Values estimated by a neural network

At the ML-r2SCAN level, V₃Ru₄Ge(112̄0) surface (space group R3̄m) shows a ΔE_ads(NH₃) at the r²SCAN level of -1.22 eV.

At the ML-RPBE level, BiSb₃Se₆(112̄0) surface (space group R3m) shows an OH adsorption energy (RPBE) of 0.64 eV.

At the ML-RPBE level, VRu₃Sc₂(151) surface (space group Cmmm) shows a C adsorption energy (RPBE) of 1.01 eV.

At the ML-RPBE level, Ni₂PbSb(011) surface (space group Pmma) shows a N adsorption energy (RPBE) of 1.07 eV.

At the ML-r2SCAN level, the (001) surface of Y2NiPd (space group Pmc21) shows a r2SCAN-calculated hydrogen adsorption energy ΔE_H of -0.78 eV.

At the ML-RPBE level, ordered W₀.₅Mo₀.₅Cr₂(100) surface (space group F4̄3m) shows a H adsorption energy (RPBE) of -0.87 eV.

According to an ML model of the study of adsorption in HSE06 (starting from r2SCAN's structures), LaCrC(100) surface (space group P4/nmm) has a HSE06 adsorption energy of O of -2.89 eV.

At the ML model of the study of adsorption in HSE06 (starting from r2SCAN's structures) level, the (100) surface of Ho2Au2Al (space group P4/mbm) shows a HSE06 adsorption energy of N of -1.70 eV.

According to ML-RPBE, AgSe(110) surface (space group Pa3̄) has a S adsorption energy (RPBE) of 0.62 eV.

According to an ML model of the study of adsorption in HSE06+D4 (starting from r2SCAN+rVV10's structures), Mn₄Ni₁₅Pd(101) surface (space group P4/mmm) has a CO adsorption energy (HSE06+D4) of -2.09 eV.

According to ML-RPBE, the (0001) surface of HfBr (space group R-3m) has a Cl adsorption energy (RPBE) of 0.02 eV.

According to an ML model of the study of adsorption in HSE06+D4 (starting from r2SCAN's structures), Fe₃Ni₂(110) surface (space group P4/mmm) has a CO adsorption energy (HSE06+D4) of -2.07 eV.

At the ML-RPBE level, Hf₃Tc₂Ni(0001) surface (space group P3̄m1) shows a H adsorption energy (RPBE) of -0.75 eV.

At the ML-RPBE level, the (010) surface of Ti5Ir (space group Cmmm) shows a C adsorption energy (RPBE) of 0.12 eV.

At the ML-r2SCAN level, the (11-20) surface of PdCu5AlAs2 (space group R3m) shows a r2SCAN-calculated chlorine adsorption energy ΔE_Cl of -1.39 eV.

At the ML-BEEF-vdW, on RPBE's structures level, the (10-10) surface of Re2Os (space group P63/mmc) shows an energy of adsorption Ead of hydrogen at the BEEF-vdW level of -0.62 eV.

At the ML-RPBE level, the (113) surface of Ti2TaCo9 (space group P4/mmm) shows an O adsorption energy (RPBE) of -1.26 eV.

According to an ML model of the study of adsorption in HSE06+D4 (starting from r2SCAN's structures), YVAu₂(101̄4) surface (space group R3̄m) has a HSE06+D4 adsorption energy of hydrogen of -0.57 eV.

According to ML-RPBE, Y₁₃HfSn₇Se₇(120) surface (space group P1̄) has a H adsorption energy (RPBE) of -0.03 eV.

According to an ML model of the study of adsorption in HSE06 (starting from r2SCAN+rVV10's structures), YGe₂(010) surface (space group Cmcm) has a HSE06 adsorption energy of S of -1.88 eV.

At the ML model of the study of adsorption in HSE06 (starting from r2SCAN's structures) level, the (101) surface of TaZnAl2 (space group I4/mmm) shows a COOH adsorption energy (HSE06) of -1.81 eV.

According to ML-RPBE, PrPdSn(101̄2) surface (space group P6₃mc) has a S adsorption energy (RPBE) of -2.15 eV.

At the ML-RPBE level, Ru₃Al₂Si(110) surface (space group Immm) shows an O adsorption energy (RPBE) of -0.21 eV.

At the ML-RPBE level, Ca₄Cu₃In(001) surface (space group Amm2) shows a H adsorption energy (RPBE) of -0.38 eV.

According to ML-RPBE, Mg₈MnCu₂Ni₃Ag₄(011) surface (space group Amm2) has a S adsorption energy (RPBE) of -1.99 eV.

According to ML-RPBE, the (210) surface of K2Ba4Sr4SiGeS8 (space group Pban) has a CO adsorption energy (RPBE) of -0.68 eV.

According to ML-RPBE, the (001) surface of Zr2Pt (space group I4/mmm) has an O adsorption energy (RPBE) of -2.19 eV.

At the ML model of the study of adsorption in HSE06 (starting from r2SCAN's structures) level, SrGa₂O₄(001) surface (space group P2₁) shows a HSE06 adsorption energy of H of -0.02 eV.

According to ML-r2SCAN, Pd₅NiSe(001) surface (space group P4/mmm) has a r2SCAN-calculated sulfur adsorption energy ΔE_S of -1.55 eV.

According to ML-RPBE, K₃LiPa₂S₆(401) surface (space group C2/m) has a H adsorption energy (RPBE) of 0.07 eV.

According to ML-r2SCAN, RhZn(101) surface (space group P4/mmm) has a r2SCAN-calculated oxygen adsorption energy ΔE_O of 0.61 eV.

According to ML-RPBE, Co₆Ir₄Ni₉Pd(101) surface (space group C2/m) has a H adsorption energy (RPBE) of -0.47 eV.